Estimates, from a fitted model

For each compound: ML-estimated band gap [electron volts]; ML-estimated dielectric constant; ML-estimated average atomic volume [Å³]; ML-estimated enthalpy of formation ΔH_f [eV atom⁻¹]
Bi3PrO7 1.50 34.7 15.3 -1.78
Ba3Tm2P4S16 3.27 10.1 25 -1.37
Cu0.9Ag0.1C2NBr3 2.40 4.70 23 0.02
Hg3PSe4I 2.21 18.4 28 -0.23
SiP0.25As0.75 1.57 10.4 22 -0.24
SnHgNa2Se4 1.92 15.1 27 -0.73
PrCsSiSe4 2.77 10.8 31 -1.48
In0.6Al0.4Sb 0.92 14.5 32 -0.20
RbSi15 0.72 13.8 20 -0.03
LiMnNO 1.66 14.2 9.8 -1.27
BGeC3 2.19 8.2 11.7 0.22
Zr0.12Ti0.88Se3 0.59 16.4 22 -1.04
Rb0.15Cs1.85Hg3I8 2.50 11.1 45 -0.77
Cd2MgSb2Te2S4 1.60 31.2 26 -0.59
Mn2Ca11F26 8.31 7.7 13.3 -4.03
Ba1.8Sr0.2Cr7O14 1.44 15.5 11.2 -2.49
Sb2Te2Se0.75S0.25 0.41 191 30 -0.16
Ba3Sn1.28Bi1.72Se8 1.19 32.2 30 -1.21
ErBrO 5.59 12.0 20 -3.28
RbCd4Ga5O12 2.85 10.6 13.4 -1.89
KYbP2S6 1.87 9.7 24 -1.08
CN0.69O0.31 3.64 3.39 12.7 0.20
Li2.74As0.26Se0.5 2.76 11.3 16.0 -0.93
Na3Nb9Te4O32 3.38 46.6 13.7 -2.35
Cu3LiO2 2.07 9.2 11.5 -0.96
BiI0.21Cl0.79 0.45 25.1 32 -0.58
Bi0.56Dy0.44VO4 2.60 24.3 13.8 -2.48
Ca3P3BrO10 6.88 8.4 13.8 -3.02
MnSi4P4 1.22 16.9 17.1 -0.29
C0.92N0.08 2.10 5.9 8.9 0.06
Mn2CoO3 (Pmmn, no. 59) 2.97 17.4 10.7 -1.76
ZnTb2O4 4.23 13.1 14.4 -3.27